## Hf(0001) contact to ML MoSSe (Se side down)
ML-r2SCAN+rVV10 results
unrelaxed work of separation: 2.12 J/m²

## Li4PtTcO6 (C2)
ML-r²SCAN results
mean electron effective mass: 4.5 electron masses